Surrogate-model predictions

| Compound | Method | Remark | Work of separation per unit area [J m⁻²] |
|---|---|---|---|
| hexagonal LaZn5(0001)/hexagonal AlN(0001)A stack | ML-predicted r2SCAN+rVV10 | this method failed a lab check: work of separation | 2.54 |
| cubic La(100)/pyrochlore Bi2Ru2O7(100) stack | ML-predicted r2SCAN+rVV10 | - | 5.87 |
| cubic TiW(110) [bcc (110)]/cubic ThN(111) stack | ML-predicted r2SCAN+rVV10 | - | 3.42 |
| tetragonal SrMoO4(101)/wurtz-stannite Cu2CdSiSe4(010) stack | ML-predicted r2SCAN+rVV10 | - | 0.39 |
| rhombohedral BaSnF6(10-10)/rhombohedral BaTiF6(10-10) stack | ML-predicted r2SCAN+rVV10 | - | 0.91 |
| cubic CdTe(100)/cubic BAs(100) stack | ML-predicted r2SCAN+rVV10 | - | 1.16 |
| orthorhombic SnS(100)/monoclinic YTaO4(001) stack | ML-predicted r2SCAN+rVV10 | - | 0.36 |
| hexagonal Zr5Ge3(0001)/trigonal BaMg2Sb2(0001) stack | ML-predicted r2SCAN+rVV10 | this method failed a lab check: work of separation | 2.31 |